Estimated by a model fitted to DFT

formula & theory & remark & work of separation W$_{sep}$ [J/m²] \\
\hline
film of tetragonal Ni$_{2}$B(101) on cubic GaP(110) & ML-r²SCAN+rVV10 & this method failed a lab check: work of separation & 2.3 \\
film of tetragonal AgInS$_{2}$(101) on rhombohedral GeTe(11-20) & ML-r²SCAN+rVV10 & - & 0.5 \\
film of cubic Co$_{2}$FeAl(100) on hexagonal V$_{2}$AlC(0001) & ML-r²SCAN+rVV10 & - & 5.2 \\
film of cubic V$_{3}$Ge(111) on tetragonal TiAl(001) & ML-r²SCAN+rVV10 & - & 4.3 \\
film of cubic K$_{2}$S(110) on TiO$_{2}$(101) (I4$_{1}$/amd) & ML-r²SCAN+rVV10 & - & 0.7 \\
film of orthorhombic Co$_{2}$Si(001) on orthorhombic Te$_{2}$SO$_{7}$(110) & ML-r²SCAN+rVV10 & this method failed a lab check: work of separation & 1.4 \\
film of hexagonal RhTe(10-10) on tetragonal AgInS$_{2}$(110) & ML-r²SCAN+rVV10 & this method failed a lab check: work of separation & 0.8 \\
film of cubic SrCl$_{2}$(111) on monoclinic As$_{2}$Se$_{3}$(010) & ML-r²SCAN+rVV10 & - & 0.2 \\